| Formula | Space group | Method | Hole mass [m_e] |
|---|---|---|---|
| monoclinic C9H12BNO4 | P21 | ML-r²SCAN+rVV10 | 7 |
| trigonal Br6SnV | P-31m | ML-r²SCAN+U+rVV10 | 10 |
| triclinic Ir15La16O48Pt | P-1 | ML-DFT (r2SCAN) | 5 |
| CsHf2Sb3O12 | R-3c | ML-DFT (r2SCAN) | 4 |